Neural-network predictions (not simulated directly):

Q: What does ML-r²SCAN give for a dilute W impurity in bcc niobium?
A: The heat of solution from its element is -0.05 eV.

Q: What does ML-r²SCAN give for a dilute Hf impurity in face-centered cubic palladium?
A: The heat of solution from its element is -3.78 eV.

Task: estimate the ML-r2SCAN+rVV10 result for a dilute Nb solute in Sb in R-3m.
Answer: heat of solution from its element 1.64 eV